Machine-learning estimates, not calculations

When Be(0001) on LiTaO3(10−10) (lithium niobate structure) is calculated with surrogate r2SCAN+rVV10 (remark: this method failed a lab check: a work of adhesion's change between two substrates), the work of separation is 0.88 J/m².
When orthorhombic CuTe (001)/tetragonal KAlF4 (001) is calculated with surrogate r2SCAN+rVV10 (remark: this method failed a lab check: work of separation), the work of separation is 0.08 J/m².
We ran surrogate r2SCAN+rVV10 on Pnma IrSi(101) on F-43m SiC(110) (remark: this method failed a lab check: work of separation) and found that its work of separation is 3.42 J/m².
We ran surrogate r2SCAN+rVV10 on hexagonal Sr (10-10)/monoclinic Nb6C5 (110) and found that its work of separation is 2.16 J/m².
We ran surrogate r2SCAN+rVV10 on hcp Os (10-10)/hexagonal InN (11-20) (remark: this method failed a lab check: work of separation) and found that its work of separation is 3.43 J/m².
We ran surrogate r2SCAN+rVV10 on Pt (001)/Co-terminated CoSi (111) (FeSi structure) (remark: this method has passed no lab check, and failed one on pairs that react) and found that its work of separation is 4.26 J/m².
When rhombohedral PdCoO2 (0001)/orthorhombic PdGe (011) is calculated with surrogate r2SCAN+rVV10, the work of separation is 3.7 J/m².
We ran surrogate r2SCAN+rVV10 on tetragonal Nb5Se4 (110)/monoclinic Pt3Si (11-1) and found that its work of separation is 1.9 J/m².
When Pm-3m NiAl(110) on Fm-3m ZrO2(111) is calculated with surrogate r2SCAN+rVV10 (remark: this method failed a lab check: work of separation), the work of separation is 0.91 J/m².
When hexagonal PtSb (10-10)/rhombohedral LaAlO3 (01-12) is calculated with surrogate r2SCAN+rVV10 (remark: this method failed a lab check: work of separation), the work of separation is 1.02 J/m².
We ran surrogate r2SCAN+rVV10 on orthorhombic Pd3Te2 (010)/α-Al (110) and found that its work of separation is 2.74 J/m².
We ran surrogate r2SCAN+rVV10 on La (001)/YVO4 (110) (zircon structure) (remark: this method failed a lab check: a work of adhesion's change between two substrates) and found that its work of separation is 1.49 J/m².